Approximate values from a learned model.

With ML-r2SCAN+U, we obtain for Mn2Cu3O5 in No. 84 a lead of parallel spins over the best other order of -53 meV per magnetic atom.
With ML-DFT (r2SCAN), we obtain for InAuMgTi in No. 216 a formation energy with spin-orbit coupling of -0.33 eV/atom.